Estimates, from a fitted model

# ML-estimated Debye temperature Θ_D [kelvin]; ML-estimated enthalpy of formation ΔH_f [eV/atom]; ML-estimated bulk modulus [GPa]; ML-estimated volume per atom [Å³]
V1.83Fe0.17: 425 -0.06 176 13.50
Hg₀.₆Mg₀.₄S: 195 -0.77 52 23.6
Si₂Pt₃: 276 -0.65 214 14.87
Hf₀.₆Zr₀.₄GeO₄: 553 -2.9 239 10.61
NdRhAl: 234 -0.8 95 20.0
Si2Ir: 307 -0.50 203 15.04
Mn3Cu0.98Sn0.02N0.86: 439 -0.23 124 12.12
LuCu₃.₆AgAu₀.₄: 257 -0.25 122 15.03